scandium zirconium nitride (ScZr<sub>4</sub>N<sub>5</sub>) (No. 71) was studied in ML-r2SCAN meta-GGA, where its shear modulus G equals 168 GPa.
Within ML-r2SCAN+rVV10, strontium mercury zinc selenide (SrHgZn<sub>2</sub>Se<sub>4</sub>) (No. 121) is found to have a shear modulus G of 14 GPa.
Within ML-r2SCAN meta-GGA, calcium yttrium oxide (Ca<sub>2</sub>YO<sub>4</sub>) (No. 139) is found to have a shear modulus G of 52 GPa.
Within ML-r2SCAN+U, BiMn2PtSe8 (P-62m) is found to have a shear modulus G of 15 GPa.